Surrogate-model predictions

ML-HSE06 gives a Pd_Ge substitution paired with a Mn interstitial in zinc-blende SiGe (F-43m) (an ordered alloy) (remark: shallow levels aren't counted) a thermodynamic +1/0 level above the valence band of 0.34 eV.
ML-HSE06 predicts that the nearest-neighbour pair of a single Li interstitial and one Zr atom in place of a host Cu atom in Cu2O (Pn-3m) has an equilibrium binding energy at the conduction band's bottom of 0.59 eV.